| Compound | Symmetry | System | Theory | Remark | Result |
|---|---|---|---|---|---|
| RhIn–CdSe(10-10) interface | - | - | ML-r2SCAN meta-GGA | - | interfacial energy γ 0.73 J m-2 |
| CsSbAs2O8 | P-3 | nitrogen replacing oxygen | ML-HSE06 hybrid DFT | further charges may be stable | (+1/0) level relative to the valence band maximum 1.01 eV |
| PdScAlTe5 | R3m | - | ML-r2SCAN+rVV10 | - | E_form -0.65 eV atom⁻¹ |
| interface of GaP1−xSbx (x = 0.5) with In0.4375Ga0.5625As0.8125P0.125Sb0.0625 grown on AlP(001) | - | - | ML-HSE06 with spin–orbit coupling | this method failed a lab check | valence band discontinuity ΔEv (positive if higher in GaP0.5Sb0.5) 0.20 eV |
| Ag(100) [Fm-3m] on top of SrIn2O4(100) [Pnma] | - | - | ML-r2SCAN+rVV10 with HSE06 band edges | this method failed a lab check | ΦBn 0.88 eV |
| barium metavanadate | Pnma | - | ML-r2SCAN meta-GGA | - | modulus of elasticity in shear 35.1 GPa |
| amorphous La76Bi24 oxide | - | - | ML-r2SCAN meta-GGA | a learned potential made the glass | ε(0) 24.7 |
| Al2Ta3N (210) | P4132 | - | ML-r2SCAN meta-GGA | - | work function φ 4.03 eV |
| interface of Si1−xSnx (x = 0.03125) with Si1−xSnx (x = 0.125) grown on Si0.90625Ge0.09375(001) | - | - | ML-HSE06 with spin–orbit coupling | this method failed a lab check | valence band discontinuity ΔEv (positive if higher in Si0.96875Sn0.03125) -0.37 eV |
| AlMgNi2 | Fm-3m | Al/Mg site exchange, charge: 0 | ML-r2SCAN meta-GGA | - | formation energy of a close antisite pair 0.28 eV |
| lithium digermanate | Pbcm | - | ML-r2SCAN meta-GGA | - | estimated E_gap 3.88 eV |
| monolayer α-In2Se3 (tetrahedral In down) on TaS2 | - | - | ML-r2SCAN+rVV10 with HSE06 band edges | this method failed a lab check | ΦBn 1.38 eV |
| Mg2Er–InGaP2(001) interface | - | - | ML-r2SCAN with HSE06 band edges | this method failed a lab check; 4f levels left out | ΦBn 0.51 eV |
| P63/mmc MoSe2(0001) on Fm-3m CaS(100) | - | - | ML-r2SCAN+rVV10 | this method failed a lab check | work per unit area to separate the interface into two free surfaces 0.36 J m-2 |
| BaLa2O4 | Pnma | Zr on La's site | ML-DD-RSH-CAM | further charges may be stable | (+1/0) level relative to the valence band maximum 5.66 eV |
| AlPO4(10−12) with a TiN(001) overlayer | - | - | ML-r2SCAN+rVV10 | this method failed a lab check | reversible work per unit area to separate the interface into two free surfaces 0.59 J m-2 |
| LaInO3(100) with a Pd(001) overlayer | - | - | ML-r2SCAN+rVV10 with HSE06 band edges | - | ΦBn 2.00 eV |
| Y3Al3Ge2Pt10Au3 | P-62m | - | ML-r2SCAN meta-GGA | - | modulus of elasticity in shear 52 GPa |
| CrHgAsO6 (11-22) | P312 | - | ML-r2SCAN meta-GGA | - | H adsorption energy (r2SCAN) -1.84 eV |
| Co6Ga | R-3m | - | ML-DFT (PBEsol) | - | bulk resistivity at room temperature 7.7 μΩ·cm |
| Mg(OH)2 (2L) | - | - | ML-r2SCAN+rVV10 | this method failed a lab check | energy per unit area required to separate the layers 0.553 J m-2 |
| La0.59Sr0.41O1.295 glass | - | - | ML-r2SCAN+rVV10 | a learned potential made the glass | ΔEf -3.34 eV atom⁻¹ |
| TiTaVO6 | P42nm | interstitial O | ML-HSE06 hybrid DFT | further charges may be stable | (+1/0) level relative to the valence band maximum 0.68 eV |
| nickel tantalate | Pbcn | - | ML-r2SCAN meta-GGA | - | mean linear CTE at room temperature 5.2 ppm/K |
| BN | F-43m | Cs on N's site | ML-r2SCAN meta-GGA | further charges may be stable | (+1/0) level relative to the valence band maximum 2.48 eV |
| Ba3(O2)4 | P-1 | K on Ba's site | ML-HSE06 hybrid DFT | further charges may be stable | (0/−1) level relative to the valence band maximum 0.49 eV |
| CoSrN3 | C2/m | - | ML-r2SCAN meta-GGA | - | effective mass (holes) 2.22 m0 |
| Ca2P2TeO9 | P-1 | - | ML-r2SCAN meta-GGA | - | total (electronic + ionic) dielectric constant 11.4 |
| K(110) on YAlO3(100) (orthorhombic perovskite structure) | - | - | ML-r2SCAN+rVV10 | this method failed a lab check | reversible work per unit area to separate the interface into two free surfaces 0.55 J m-2 |
| Li2O(111) [Fm-3m]/CsGeI3(11-20) [R3m] heterojunction | - | - | ML-r2SCAN+rVV10 with HSE06 band edges | - | valence band discontinuity ΔEv (positive if higher in Li2O) -0.04 eV |
| BaO2(110) [I4/mmm]/AlGaN2(010) [Pmc21] [wurtzite (10-10)] stack | - | - | ML-r2SCAN+rVV10 | this method failed a lab check | work per unit area to separate the interface into two free surfaces 1.00 J m-2 |
| Eu2RbCs3F8 | I4/mmm | - | ML-r2SCAN+rVV10 | - | effective mass (holes) 16.4 m0 |